Surrogate-model predictions for materials that may not exist (not simulated directly)

With ML-DFT (r2SCAN), we obtain for CdPd on amorphous Al2O3 (remark: a learned potential made the glass; this method failed a lab check) an effective gate work function φm,eff of 4.2 eV.
With ML-DFT (r2SCAN), we obtain for MoW on amorphous ZrO2 with 4.5 O/nm² between them (remark: a learned potential made the glass; this method failed a lab check) an effective gate work function φm,eff of 4.2 eV.
Calculations on the a-Al2O3–Ni3Sb interface with ML-DFT (r2SCAN) (remark: a learned potential made the glass; this method failed a lab check) yield an effective gate work function φm,eff of 4.4 eV.
Calculations on the a-Al2O3–CdNi interface with ML-DFT (r2SCAN) (remark: a learned potential made the glass; this method failed a lab check) yield an effective gate work function φm,eff of 3.9 eV.
Calculations on the a-HfO2–Ga3Cu interface with ML-DFT (r2SCAN) (remark: a learned potential made the glass; this method failed a lab check) yield an effective gate work function φm,eff of 3.9 eV.
With ML-DFT (r2SCAN), we obtain for the a-ZrO2–Al3Hf interface, with 2 O/nm² at the interface (remark: a learned potential made the glass; this method failed a lab check) an effective gate work function φm,eff of 3.7 eV.
Calculations on the a-ZrO2–crystalline Nb3Cr interface with ML-DFT (r2SCAN) (remark: a learned potential made the glass; this method failed a lab check) yield an effective gate work function φm,eff of 3.7 eV.
With ML-DFT (r2SCAN), we obtain for the a-Al2O3–W3Tc interface (remark: a learned potential made the glass; this method failed a lab check) an effective gate work function φm,eff of 4.1 eV.
Calculations on the a-ZrO2–largely disordered LaY interface with ML-DFT (r2SCAN) (remark: a learned potential made the glass; this method failed a lab check) yield an effective gate work function φm,eff of 3.5 eV.
Calculations on Co3Ba on amorphous HfO2 with ML-DFT (r2SCAN) (remark: a learned potential made the glass; this method failed a lab check) yield an effective gate work function φm,eff of 3.3 eV.
Calculations on the a-Al2O3–Ir3W interface, with 4.5 O/nm² at the interface with ML-DFT (r2SCAN) (remark: a learned potential made the glass; this method failed a lab check) yield an effective gate work function φm,eff of 5.5 eV.
With ML-DFT (r2SCAN), we obtain for Ti3Au on amorphous ZrO2 (remark: a learned potential made the glass; this method failed a lab check) an effective gate work function φm,eff of 3.8 eV.
Calculations on the a-HfO2–largely disordered TiZr interface with ML-DFT (r2SCAN) (remark: a learned potential made the glass; this method failed a lab check) yield an effective gate work function φm,eff of 3.6 eV.
With ML-DFT (r2SCAN), we obtain for the a-HfO2–Pd3Ti interface, with 7 O/nm² at the interface (remark: a learned potential made the glass; this method failed a lab check) an effective gate work function φm,eff of 5.2 eV.
With ML-DFT (r2SCAN), we obtain for the a-HfSiO4–BaSb interface (remark: a learned potential made the glass; this method failed a lab check) an effective gate work function φm,eff of 3.7 eV.
Calculations on the a-Al2O3–Ir3Os interface with ML-DFT (r2SCAN) (remark: a learned potential made the glass; this method failed a lab check) yield an effective gate work function φm,eff of 4.9 eV.
With ML-DFT (r2SCAN), we obtain for the a-HfO2–crystalline V3Al interface, with 7 O/nm² at the interface (remark: a learned potential made the glass; this method failed a lab check) an effective gate work function φm,eff of 3.9 eV.
Calculations on Ni3Hf on amorphous SiO2 with ML-DFT (r2SCAN) (remark: a learned potential made the glass; this method failed a lab check) yield an effective gate work function φm,eff of 4.1 eV.
With ML-DFT (r2SCAN), we obtain for the a-HfSiO4–Fe3Cu interface, with 7 O/nm² at the interface (remark: a learned potential made the glass; this method failed a lab check) an effective gate work function φm,eff of 5.3 eV.
With ML-DFT (r2SCAN), we obtain for AgSr on amorphous Al2O3 (remark: a learned potential made the glass; this method failed a lab check) an effective gate work function φm,eff of 3.3 eV.
With ML-DFT (r2SCAN), we obtain for the a-HfO2–MoN interface (remark: a learned potential made the glass; this method failed a lab check) an effective gate work function φm,eff of 4.1 eV.
With ML-DFT (r2SCAN), we obtain for MoCa on amorphous ZrO2 (remark: a learned potential made the glass; this method failed a lab check) an effective gate work function φm,eff of 3.6 eV.
With ML-DFT (r2SCAN), we obtain for the a-HfO2–crystalline Ta3Ru interface, with 4.5 O/nm² at the interface (remark: a learned potential made the glass; this method failed a lab check) an effective gate work function φm,eff of 4.0 eV.
Calculations on CrTa on amorphous SiO2 with ML-DFT (r2SCAN) (remark: a learned potential made the glass; this method failed a lab check) yield an effective gate work function φm,eff of 4.0 eV.